Estimated by a model fitted to DFT

C (Fd3̄m), Be hopping between interstitial positions, diamond-cubic, charge state +2
functional: estimated DFT-HSE06
migration barrier: 1.24 eV